Predictions of a model fitted to DFT for real and hypothetical materials (not calculations)

Calculations on La3Sc2Si10Ru4 (C2/m) with ML-r2SCAN yield an unscreened Drude plasma energy of 2.25 eV.

With ML-r2SCAN, we obtain for Ba4Si2RhAu12 (I4mm) an unscreened Drude plasma energy of 3.31 eV.

Calculations on Hf9Zr3Zn9Pd7Pt3Au6 (Immm) with ML-r2SCAN yield an unscreened Drude plasma energy of 2.90 eV.

Calculations on MnRuSi (P-62m) with ML-r2SCAN yield an unscreened Drude plasma energy of 2.98 eV.

With ML-r2SCAN, we obtain for Ta3In4Sn4 (Immm, No. 71) an unscreened Drude plasma energy of 3.44 eV.

With ML-r2SCAN+rVV10, we obtain for In2Sb2Se5 (P-3m1, No. 164) an unscreened Drude plasma energy of 1.73 eV.

Calculations on Tm2Ni2Fe (Immm, No. 71) with ML-r2SCAN yield an unscreened Drude plasma energy of 2.84 eV.

With ML-r2SCAN, we obtain for Mg7YP2 (I4/mmm) an unscreened Drude plasma energy of 3.87 eV.

Calculations on Ge7Ga3 (R-3, No. 148) with ML-r2SCAN yield an unscreened Drude plasma energy of 2.88 eV.

Calculations on Sc2Rh4Ir2B (I4/mmm, No. 139) with ML-r2SCAN yield an unscreened Drude plasma energy of 5.18 eV.

Calculations on PdIr3S8 (C2/m) with ML-r2SCAN+rVV10 yield an unscreened Drude plasma energy of 3.25 eV.

Calculations on Hf2ZrPtAu2Ga3 (Amm2, No. 38) with ML-r2SCAN yield an unscreened Drude plasma energy of 2.60 eV.

With ML-r2SCAN, we obtain for Pd8SnTe2 (C2/m, No. 12) an unscreened Drude plasma energy of 3.75 eV.

With ML-r2SCAN, we obtain for YIrAl3 (I4mm, No. 107) an unscreened Drude plasma energy of 4.94 eV.

Calculations on PuCoMoPt9 (C2/m, No. 12) with ML-r2SCAN yield an unscreened Drude plasma energy of 2.86 eV.

With ML-r2SCAN, we obtain for La2GaAl3 (P63/mmc, No. 194) an unscreened Drude plasma energy of 3.54 eV.